Within ML-r2SCAN+U, Cu3 O4 [I41/amd] (at T = 300 K) is found to have a median speed of heat-carrying phonons of 3.27 km/s.
As2 O8 Pt1 Y2 [P-1] (at T = 300 K) was studied in ML-r2SCAN+U, where its median speed of heat-carrying phonons equals 2.44 km/s.
Within ML-DFT (r2SCAN), As1 Mg2 N3 [Cmc21] (at T = 300 K) is found to have a median speed of heat-carrying phonons of 4.46 km/s.
Cu2 Mo1 O12 Sr4 W1 [P4/m] (at T = 300 K) was studied in ML-DFT (r2SCAN), where its median speed of heat-carrying phonons equals 2.60 km/s.
Cd4 Mn1 Te5 [I-4] (at T = 300 K) was studied in ML-r2SCAN+rVV10, where its median speed of heat-carrying phonons equals 1.65 km/s.
Within ML-DFT (r2SCAN), Gd3 Li1 O6 [P-1] (at T = 300 K) is found to have a median speed of heat-carrying phonons of 2.70 km/s.
Al4As2Se3 [Cc] (at 300 K) was studied in ML-DFT (r2SCAN), where its median speed of heat-carrying phonons equals 2.37 km/s.
F22 K9 Ni12 O2 [P-4] (at T = 300 K) was studied in ML-r2SCAN+U, where its median speed of heat-carrying phonons equals 2.38 km/s.